# Values estimated by a neural network for known or invented materials (not first-principles results)

We ran ML-DFT-r2SCAN on strontium peroxide (SrO2) in Pnma, No. 62 and found that its effective mass of electrons along the crystallographic c axis is 1.33 m0.